Estimated by a model fitted to DFT

Crystal	Theory	Remark	W_sep [J/m²]
LaRh₂(110)/LaSn₃(110) interface	estimated r2SCAN+rVV10	-	2.78
Li(100)/NaHoS₂(0001) interface	estimated r2SCAN+rVV10	this method failed a lab check: work of separation	1.05
Ni₃Ge(111)/GaSb(111)A interface	estimated r2SCAN+rVV10	this method failed a lab check: work of separation	1.79
OsSb₂(110)/HfSe₃(001) interface	estimated r2SCAN+rVV10	-	0.43
Cmcm YGe3(010) on Fd-3m LaRh2(110)	estimated r2SCAN+rVV10	-	3.61
Pd₃S(001)/fcc Co(111) interface	estimated r2SCAN+rVV10	-	2.88
Pd₇Se₄(100)/CoSn₂(101) interface	estimated r2SCAN+rVV10	-	2.07
BaNbO₃(100)/GaAs(100) interface	estimated r2SCAN+rVV10	this method failed a lab check: work of separation	1.47